Estimates, from a fitted model

# ML-estimated forbidden gap [eV]; ML-estimated thermal conductivity [W/m·K]; ML-estimated melting point T_m [K]
Cu₀.₉₇Cd₀.₀₃CSNI₀.₀₄ = 3.72 2.2 747
F₆Rb₂Rh = 2.12 1.4 812
Ni₀.₇₁Fe₀.₂₉Al₂O₄ = 3.20 6.1 2018
BeF₈FeNaRb₂ = 4.05 1.7 930
Cu1.07Zn1.93InS4 = 2.04 5.0 1511
CsIS₀.₆O₂.₄ = 4.03 0.8 644
B₃K₃O₁₂Pr₄ = 5.17 1.6 1612
Fe2O2.96F0.04 = 2.20 10 1740
Cl₄CuK₂ = 1.91 1.2 670
Hg₂N₃Nb = 1.81 3.1 1151
AgSe₃SrYb = 1.65 0.9 1447
AsCdPSi = 1.97 6.5 1233
PSbO3 = 3.78 2.7 734
Cd₀.₉₄Zn₀.₀₆CN₂ = 3.63 3.5 1217
Ag₂B₂Pd₃SSe₅ = 1.32 0.61 942
Bi₂GdMnSe₆Tl = 0.69 0.58 1154